formula	space group	theory	result
orthorhombic KO₆PaTe	Imma	ML-r2SCAN	formation energy with SOC -2.42 eV/atom
Ti2Ni3	Cmcm	ML-r2SCAN	λ × ρ0 15.7 ×10⁻¹⁶ Ω m²
MgTe/ZnₓCd₁₋ₓTe (x = 0.0625) heterojunction (substrate: MgSe₀.₂₅Te₀.₇₅(110))	-	ML-HSE06 with spin–orbit coupling	estimated bandgap of MgTe 3.03 eV
V9Cu	Pmna	ML-r2SCAN	K/G 3.75
SbS2	P-3m1	ML-r2SCAN+rVV10	C13 14 GPa
rhombohedral Al₃Co₈Fe₄Ge	R-3m	ML-r2SCAN	θ_Debye 584 K
CrIrTe4	C2/m	ML-r2SCAN+rVV10	formation energy with SOC -0.29 eV/atom
cubic InRhSc₂	Fm-3m	ML-r2SCAN	Im ε_inter at ħω = 3 eV 13.2
Mg2AuAlO4	P2/m	an ML model of an independent-particle absorption spectrum (r2SCAN, shifted to HSE06's gap)	optical birefringence at 589 nm 0.49
Ba3RhAs3	Cmme	ML-r2SCAN	net magnetization 0.001 μ_B/atom
La2CdO4	Pbam	ML-HSE06	estimated fundamental gap including spin–orbit effects 3.63 eV
triclinic Pt₂Sn₂Th	P-1	ML-r2SCAN	universal anisotropy index (5G_V/GR + KV/KR − 6) 0.63